Rough figures, taken from calculations and perturbed at random.

For an In–O defect pair (In_Ga–O_As) in cubic GaAs, the charge-state transition level (−/+) referenced to the VBM expected from approximate r2SCAN is 0.79 eV.
Turning to a Sn–H defect pair (Sn_Ga–H_i) in zinc-blende GaAs, the approximate HSE06 charge-state transition level (0/2+) referenced to the VBM amounts to 0.51 eV.
Here the charge-state transition level (0/+) referenced to the VBM for a vacancy on the N sublattice (V_N) in hexagonal BN is given by approximate PBE0 as 4.21 eV.
[approximate r2SCAN] The charge-state transition level (0/+) referenced to the VBM for B on Ga's site next to interstitial Ga in wurtzite GaN (P63mc) is 2.5 eV.
Result for a Be–Sn defect pair (Be_C–Sn_C) in cubic diamond (C), approximate r2SCAN level, charge-state transition level (2−/−) referenced to the VBM: 4.4 eV.
The approximate r2SCAN functional places the charge-state transition level (4−/2−) referenced to the VBM for a Mg–Si defect pair (Mg_Al–Si_Al) in alpha-Al2O3 (remark: some electrons of Mg_Al–Si_Al(-4) may be the host's own) at 7.4 eV.
Note on a Si–H defect pair (Si_N–H_i) in β-Si3N4: charge-state transition level (0/2+) referenced to the VBM with approximate HSE06 is 1.17 eV.
If you need the charge-state transition level (2−/0) referenced to the VBM for a vacancy of Ge next to interstitial H in rutile GeO2 (P42/mnm) (remark: the host may rearrange around v_Ge–H_i(0); v_Ge–H_i can rearrange into a lower defect), approximate PBE0 gives about 1.8 eV.
For a B–Mn defect pair (B_Ga–Mn_Ga) in hexagonal GaN, the charge-state transition level (0/+) referenced to the VBM expected from approximate HSE06 is about 1.33 eV.
Approximate HSE06 predicts the charge-state transition level (0/+) referenced to the VBM for a Cu–H defect pair (Cu_Zn–H_i) in wurtzite ZnO to be 1.9 eV.
The approximate PBE0 result for the charge-state transition level (2+/4+) referenced to the VBM of N on O's site next to a vacancy of Sc in cubic Sc2O3 (Ia-3) is about 1.21 eV.
At the approximate r2SCAN level, the charge-state transition level (0/2+) referenced to the VBM for a Si–O defect pair (Si_C–O_i) in 4H-SiC is about 1.07 eV.
Property: charge-state transition level (0/+) referenced to the VBM; system: a Ca–Zr defect pair (Ca_Al–Zr_Al) in α-Al2O3 (R-3c, no. 167); approximate r2SCAN value: about -0.12 eV.
We consider Au on Si's site next to interstitial Fe in diamond cubic Si (Fd-3m), for which the approximate r2SCAN charge-state transition level (0/+) referenced to the VBM is about -0.5 eV.
The entry for a Si–H defect pair (Si_Ga–H_i) in beta-Ga2O3 records the approximate HSE06 charge-state transition level (0/2+) referenced to the VBM as about 4.26 eV.
Approximate PBE0 predicts the charge-state transition level (3−/−) referenced to the VBM for a Zn atom occupying an Y lattice site (Zn_Y) in cubic Y2O3 (Ia-3, no. 206) (remark: some electrons of Zn_Y(-3) may be the host's own) to be about 5.2 eV.
